Q: What does ML-r2SCAN+rVV10 give for monoclinic KRaAsS₄ (P2₁/m) (temperature: 300 K)?
A: The lattice thermal conductivity at a grain size of 100 nm is 0.44 W m⁻¹ K⁻¹.